Surrogate-model predictions

compound, symmetry, system, method, remark, result
silicon, -, In atom at an interstitial site in charge state +3, ML-predicted r2SCAN, -, hopping barrier for long-range diffusion 1.17 eV
monoclinic Ga2O3, -, Na on Ga's site next to Sr on Ga's site, estimated HSE06, -, neutral complex dissociation energy 1.19 eV
wurtzite ZnO, -, Si atom at an interstitial site with charge 0, ML-r2SCAN, -, activation energy for migration 0.92 eV
InGaZnO4, P2/m, "Sr_Ga substitutional defect and Mn occupying one Zn site side by side, an ordered alloy", estimated HSE06, shallow levels aren't counted, transition level above valence band (+2/+1) 0.39 eV
cubic GaP, -, C on P's site next to interstitial F, ML-estimated HSE06, -, binding energy evaluated at the conduction band's bottom -0.3 eV
3C-SiC, F-43m, first-neighbour pair formed by Zn occupying one C site and one Co atom in place of a host Si atom, ML-HSE06, -, "binding energy, neutral complex from neutral partners 1.93 eV"
monoclinic ZrO2, -, Hf_Zr-P_O pair, estimated HSE06, -, binding energy of the +5 complex 0.1 eV
α-quartz SiO2, -, interstitial Cu beside Y replacing a Si atom, estimated HSE06, -, binding energy when E_F lies at the conduction band's bottom -0.05 eV
ZnSe, -, "Sn interstitial [+2], zinc-blende", estimated HSE06, -, long-range migration barrier 1 eV
monoclinic HfO2, -, complex of a Ti_Hf substitution and a Fe atom at an interstitial site, ML-predicted HSE06, -, stabilization energy of the pair in Ti_Hf(0) + Fe_i(+1) → Ti_Hf–Fe_i(+1) 0.34 eV
2H-WSe2, -, one N atom in an interstitial position paired with one P atom in place of a host Se atom at nearest-neighbour distance, surrogate HSE06, -, binding energy for all-neutral constituents 1.74 eV
wurtzite BeO, P63mc, "complex of the oxygen vacancy and an extra, interstitial chromium atom", ML-predicted HSE06, -, binding energy of the pair in charge state 0 2.52 eV
bulk hexagonal BN, -, interstitial F next to interstitial Mn, surrogate HSE06, -, binding energy (positive if they attract) (F_i(-1) + Mn_i(0) → F_i–Mn_i(-1)) 0.74 eV
BAs, F-43m, "migration of interstitial Cd, zinc-blende, charge +2", ML-estimated r2SCAN, -, diffusion barrier 1.37 eV
wurtzite AlN, -, nearest-neighbor pair of a Mn atom occupying an Al site and a C atom occupying a N site, ML-HSE06, shallow levels aren't counted, thermodynamic +5/+1 level above the valence band 0.09 eV
diamond, -, S_C-Y_C pair, ML-predicted HSE06, shallow levels aren't counted, +2/+1 level relative to the VBM 0.34 eV
bulk 2H-WS2, -, nearest-neighbor pair of a Mn interstitial and a Cl_i interstitial, ML-predicted HSE06, -, complex binding energy for total charge +1 0.92 eV
argutite (GeO2), -, complex of C replacing an O atom and a Se_O substitution, ML-HSE06, -, neutral-state association energy 1.05 eV
rhombohedral perovskite LaAlO3, -, 1NN complex of an extra Fe atom between lattice sites with a single Na atom replacing La, ML-HSE06, -, binding energy (positive if they attract) (Na_La(-2) + Fe_i(0) → Na_La–Fe_i(-2)) 0.39 eV
CuAu-I ordered InGaAs2, -, "nearest-neighbour pair of Re on the In sublattice and the Cl-on-As substitution, an ordered alloy", estimated HSE06, -, binding energy in the neutral charge state 0.67 eV
zinc-blende InP, F-43m, "extra, interstitial Cl atom beside Ca substituting for In", ML-estimated HSE06, -, binding energy with the Fermi level at the valence band's top 0.77 eV
zinc-blende CdTe, -, vacancy-assisted Se on Te sites (with V_Te) with charge 0, surrogate HSE06, -, migration barrier 1.73 eV
beta-Si3N4, -, nearest-neighbour configuration of substitutional In on the Si site and a single C atom replacing N, ML-estimated HSE06, -, neutral-state association energy 1.69 eV
rock-salt ZrN, -, Lu_N bound to a nearest-neighbour N vacancy, surrogate r2SCAN, -, rate-limiting migration barrier 3.87 eV
θ-Al2O3, -, substitutional Mg on the Al sublattice paired with a P atom occupying an O site, estimated HSE06, -, fixed-charge binding energy for Mg_Al(+1) + P_O(+4) → Mg_Al–P_O(+5) 3.58 eV
La2O3, P-3m1, "interstitial scandium diffusion, hexagonal, charge +3", estimated r2SCAN, -, hopping barrier for long-range diffusion 1.36 eV
orthorhombic Si2N2O, -, Ti on Si's site next to interstitial Na, estimated HSE06, -, pair binding energy for a Fermi level at the valence band's top 0.31 eV
zinc-blende SiGe, F-43m, "complex of a single P atom replacing Ge and substitutional F on the Ge site at nearest-neighbour separation, an ordered alloy", ML-HSE06, -, binding energy at E_F = the conduction band's bottom 0.99 eV
SnO, -, "interstitial Sc carrying total charge +3, tetragonal", ML-HSE06, -, migration barrier 0.98 eV
zinc-blende ZnTe, -, Co interstitial in the +1 charge state, ML-predicted HSE06, -, migration barrier 0.47 eV
cubic Sc2O3, Ia-3, interstitial C atom as a nearest neighbour of Li occupying one Sc site, ML-HSE06, -, "complex binding energy, Li_Sc(-2) + C_i(+2) → Li_Sc–C_i(0) 2.7 eV"
"Hf0.5Zr0.5O2 in hafnia's polar orthorhombic form, with Hf and Zr in alternate (001) planes", -, Hf_O-Ta_Zr complex, surrogate HSE06, -, binding energy (positive if they attract) (Hf_O(+6) + Ta_Zr(+1) → Hf_O–Ta_Zr(+7)) -0.37 eV